formula	space group	theory	interband ε2 (1.25 eV)
Bi6Ge2PS3	C2/m	ML-DFT-r2SCAN	32.0
Pt4Cu3Sb	Pmma	ML-DFT-r2SCAN	29.3
GeMoIr6	P-6m2, No. 187	ML-DFT-r2SCAN	38.3
La8GaP3Se2S2	P2/m, No. 10	ML-DFT-r2SCAN	7.4
mercury cadmium sulfide Hg2CdS3	P-3m1, No. 164	ML-DFT-r2SCAN	1.54
Cr3Si-type Ta3Pt	-	ML-DFT-r2SCAN	40.8
Gd2HfNb6Sn6C3	P4/mmm, No. 123	ML-DFT-r2SCAN	26.0
Y4BiAsTe2	P2/m, No. 10	ML-r2SCAN+rVV10	3.65
Y-Ag-In compound Y4AgIn	P4/mmm, No. 123	ML-r2SCAN+rVV10	22.7
Ca-Pt-Zn-Ga compound Ca2Pt2Zn3Ga	Cm, No. 8	ML-DFT-r2SCAN	26.0
Pt-Sn compound PtSn4	Cmmm, No. 65	ML-DFT-r2SCAN	47.0
calcium nickel germanide Ca3Ni2Ge4	C2/m, No. 12	ML-DFT-r2SCAN	16.8
YZr11	P6/mmm	ML-DFT-r2SCAN	38.1
Mg2Ag5B2	P-6m2	ML-DFT-r2SCAN	29.6
zirconium titanium carbide Zr2TiC3	P-3m1, No. 164	ML-DFT-r2SCAN	21.7
ordered Mg0.5Zn0.5ZrIn2	R-3m, No. 166	ML-DFT-r2SCAN	26.8
YScAl4CoGe2	I4/mmm, No. 139	ML-DFT-r2SCAN	20.3
Ti-Co-Ni compound Ti3Co2Ni	P-3m1, No. 164	ML-DFT-r2SCAN	18.6
Y2Co3Al9	Cmcm	ML-DFT-r2SCAN	15.5
Zr-Nb-Zn-Au compound Zr10Nb3Zn26Au	R3, No. 146	ML-DFT-r2SCAN	35.0
strontium gold silver silicide Sr2Au3AgSi4	P-3c1, No. 165	ML-DFT-r2SCAN	19.5
MnRuAl	I4mm	ML-DFT-r2SCAN	24.3
zinc gallium phosphide ZnGa3P4	Cmmm, No. 65	ML-r2SCAN+rVV10	3.89
Al4FeCuOsRh	P-6m2, No. 187	ML-DFT-r2SCAN	32.9